Approximate values from a learned model for materials that may not exist.

With ML-r²SCAN+rVV10 with HSE06 band edges, we obtain for the Ti(0001)/monolayer GaS junction (remark: this method failed a lab check) a ΦBn of 1.7 eV. Calculations on the Rh(100)/monolayer MoTe2 junction with ML-r²SCAN+rVV10 with HSE06 band edges (remark: this method failed a lab check) yield a ΦBn of 0.8 eV. Calculations on the ZrSiTe/monolayer Sb2Te3 junction with ML-r²SCAN+rVV10 with HSE06 band edges (remark: this method failed a lab check) yield a ΦBn of 0.4 eV. Calculations on monolayer SnS2 on Cd(10-10) with ML-r²SCAN+rVV10 with HSE06 band edges (remark: this method failed a lab check) yield a ΦBn of 0.1 eV. Calculations on monolayer h-BN on Bi(01-12) with ML-r²SCAN+rVV10 with HSE06 band edges (remark: this method failed a lab check) yield a ΦBn of 2.9 eV. Calculations on the Cd(0001)/monolayer Bi2Te3 junction with ML-r²SCAN+rVV10 with HSE06 band edges (remark: this method failed a lab check) yield a ΦBn of -0.8 eV. With ML-r²SCAN+rVV10 with HSE06 band edges, we obtain for monolayer SnS2 on Au(110) (remark: this method failed a lab check) a ΦBn of 0.2 eV. Calculations on the Zn(0001)/monolayer MoTe2 junction with ML-r²SCAN+rVV10 with HSE06 band edges (remark: this method failed a lab check) yield a ΦBn of 0.5 eV.